Learned estimates of DFT results for known or invented materials (not calculations):

Co2PdO4(001) in P4_122, No. 91 by ML-r2SCAN meta-GGA => specific surface energy 1.3 J/m2
Sb(0001) in contact with Bi2O3(010) (bismite structure) by ML-r2SCAN+rVV10 (remark: this method failed a lab check) => work of separation 0.3 J/m2
Y(0001) in contact with Ta2Si(112) (CuAl2 structure) by ML-r2SCAN+rVV10 (remark: this method failed a lab check) => work of separation 3.2 J/m2
Li(110) in contact with ZrO2(−111) (baddeleyite structure) by ML-r2SCAN+rVV10 (remark: this method failed a lab check) => work of separation 1.3 J/m2
YAg8B4As3Se16 in I-4, No. 82, neutral missing boron atom, B-rich by ML-r2SCAN meta-GGA => ΔEf 1.2 eV
a-Te-Ag-Se (32 at.% Ag and 6 at.% Se, balance Te) by ML-r2SCAN with HSE06's shift (remark: a learned potential made the glass; this method failed a lab check) => estimated optical band gap Eg from the Tauc plot 0.4 eV
KSnF5 in C2/c, No. 15 by ML-r2SCAN meta-GGA => estimated Eg 5.8 eV
Ti9CuTe8S2 in I-4m2 by ML-r2SCAN meta-GGA => B0 72 GPa
amorphous SiO2–HfO2 dielectric stack incorporating a layer of Tm–Po–O with cation fractions of 50% Tm and 50% Po by ML-r2SCAN meta-GGA (remark: a learned potential made the glass; this method failed a lab check; the HfO2 is largely crystalline) => Vth shift -0.71 V
Pt2PbS6 in C2/m, No. 12, bismuth-for-lead substitution by ML-r2SCAN+rVV10 with HSE06 band edges (remark: further charges may be stable) => (+1/0) charge transition level above the VBM 1.0 eV
ordered Mg0.4Hg0.2Cd0.4Se(100) in I-4m2, No. 119 by ML-r2SCAN+rVV10 => ionization potential (IP) 6.0 eV
AcBr2F in R3m by ML-r2SCAN+rVV10 => conduction-band effective mass 0.6 m_0